Throughout this document, values are a machine-learned model's estimates of what the named functional would produce, not calculations or measurements. Some random noise has been added.

ML-HSE06 puts the binding energy (neutral pair relative to its separate neutral parts, positive if bound) for one Ru atom in an interstitial position and a substitutional Nb atom side by side in silicon at 1.34 eV.
System: S on a host lattice site and substitutional O on neighbouring sites in silicon (remark: all defects neutral); functional: ML-HSE06; pairwise binding energy: 2.13 eV.
For the total cluster binding energy for the vacancy-centred SiBi3V cluster in Ge (Fd-3m) (remark: all defects neutral), the ML-HSE06 value is 4.7 eV.
ML-HSE06 puts the total binding energy (fully separated minus clustered, neutral charge states throughout) for the SbBV complex in Si (Fd-3m) at 2.8 eV.
The value we adopt for the ML-HSE06 association energy (energy released on pairing, with all species neutral) of the 1NN complex of Sc on the Ge sublattice with the S interstitial in SiGe is 2.40 eV.
System: Ge with a substitutional Cl atom sitting right next to a vacancy on the Ge sublattice; functional: ML-HSE06; defect-pair binding energy (all species neutral, positive for attraction): 1.9 eV.
The defect-pair binding energy (all species neutral, positive for attraction) for Ag occupying one Si site paired with In occupying one Ge site at nearest-neighbour distance in SiGe, ordered as zinc blende (the real alloy is random), according to ML-HSE06, is 0.8 eV.
